Surrogate-model predictions

## rock salt-structured CaO(001)/Ag(111) interface
ML-estimated r²SCAN+rVV10 results
remark: this method failed a lab check: a work of adhesion's change between two substrates
ideal work of separation (W_sep): 0.73 J m⁻²